At the ML-DFT (r2SCAN) level, ZnAu$_6$Mn (space group P4/mmm) shows an estimated bandgap of 0.00 eV.

At the ML-r2SCAN+rVV10 level, MnSbTlBr$_6$ (space group P$\bar{3}$1c) shows an estimated bandgap of 2.48 eV.

At the ML-DFT (r2SCAN) level, Ta24W7Sb (space group Fmmm) shows an estimated bandgap of 0.00 eV.

According to ML-r2SCAN+rVV10, NiSb$_2$PdF$_{14}$ (space group P$\bar{1}$) has an estimated bandgap of 1.73 eV.